Machine-learning estimates, not calculations

According to ML-estimated HSE06, scandium at a tin site beside fluorine at an oxygen site in alpha-SnO has a neutral complex dissociation energy of 1.04 eV.
According to ML-predicted HSE06, a complex of Ca replacing an Al atom and Cl at a N site in wurtzite AlN has a complex binding energy, Ca_Al(-1) + Cl_N(0) → Ca_Al–Cl_N(-1) of 0.46 eV.
According to estimated HSE06, La on Zr's site next to interstitial Co in monoclinic ZrO2 has a pair binding energy (La_Zr(-1) + Co_i(+2) → La_Zr–Co_i(+1)) of 0.64 eV.
According to ML-HSE06, the first-neighbour pair formed by one Ta atom in place of a host Zn atom and Sc at a site normally held by Ga in InGaZnO4 (space group P2/m) (an ordered alloy) (remark: shallow levels aren't counted) has a transition level below conduction band (+3/+2) of 0.61 eV.
At the ML-r2SCAN level, platinum hopping via vacancies in Rh (space group Fm-3m) (fcc, on Rh's site, paired with a vacancy of Rh) shows a rate-limiting migration barrier of 1.91 eV.
According to ML-estimated HSE06, Sb replacing a Si atom next to a Fe_i interstitial in silicon has a binding energy associated with Sb_Si(+1) + Fe_i(+1) → Sb_Si–Fe_i(+2) of -0.4 eV.
According to ML-predicted HSE06, Cl substituting for Si paired with the Cl interstitial at nearest-neighbour distance in 4H-SiC (remark: shallow levels aren't counted) has a +1/0 level relative to the VBM of 1.91 eV.
According to estimated HSE06, F substituting for O with substitutional Ca on the Si site as its nearest neighbour in α-quartz SiO2 has an equilibrium binding energy at the valence band's top of 1.35 eV.
According to estimated HSE06, Hf on Zr's site next to interstitial Mn in HfZrO4 (space group Pc) (an ordered alloy) (remark: shallow levels aren't counted) has an energy of the 0/-1 transition above the valence band top of 4.47 eV.
According to ML-HSE06, the Y_Zn-F_i complex in wurtzite ZnO (remark: shallow levels aren't counted) has a +1/0 level, VBM-referenced of 0.12 eV.
At the ML-HSE06 level, substitutional S on the O sublattice paired with a H atom at an interstitial site in HfO2 (space group Pca21) shows a binding energy (Fermi level at mid-gap) of 0.3 eV.
According to estimated HSE06, a nearest-neighbor pair of a vacant In site and Ga replacing a P atom in zinc-blende InP (remark: shallow levels aren't counted) has a (+1/-1) level measured from the valence band maximum of 0.96 eV.
According to ML-estimated HSE06, B on Ge's site next to Cd on Ge's site in quartz-type GeO2 (remark: shallow levels aren't counted) has a -2/-3 transition level relative to the CBM (downward) of 1.68 eV.
At the ML-predicted HSE06 level, Ga at a Sr site paired with Zr substituting for Sr in tetragonal SrTiO3 (remark: shallow levels aren't counted) shows a transition level above valence band (0/-1) of 3.39 eV.
According to estimated HSE06, the nearest-neighbour configuration of the N vacancy and In at a site normally held by Ga in α-GaN (remark: shallow levels aren't counted) has an energy of the +1/0 transition above the valence band top of 2.9 eV.
According to estimated HSE06, Re on the Al sublattice directly beside the La_Al substitutional defect in α-Al2O3 (remark: shallow levels aren't counted) has an energy of the +3/+2 transition above the valence band top of 1.27 eV.